Predictions of a model fitted to DFT for possibly hypothetical materials (not simulated directly).

Calculations on NaSiBO4 (space group P63, hexagonal) with ML-r2SCAN yield an αe of 5.72 Å³ per formula unit.